Estimated by a model fitted to DFT

[estimated r²SCAN+rVV10] film of rhodium(111) [Fm-3m] on yttrium oxyorthogermanate (110) [C2/c] (remark: this method failed a lab check: work of separation): W_sep = 1.7 J/m2
[estimated r²SCAN+rVV10] film of lanthanum monoselenide (100) [Fm-3m] on gadolinium indate (10-10) [P6₃cm] (remark: this method failed a lab check: work of separation): W_sep = 1.97 J/m2
[estimated r²SCAN+rVV10] Fd-3m PrPt2(111) on R-3m Bi2Se3(0001) (remark: this method failed a lab check: work of separation): W_sep = 1.81 J/m2
[estimated r²SCAN+rVV10] film of TbHg(100) [Pm-3m] on yttrium disilicide (10-11) [P6/mmm]: W_sep = 2.32 J/m2